Formula; Space group; Theory; Estimated electronic band gap [eV]
BaGeKNbO₆; P-62m; ML-HSE; 4.01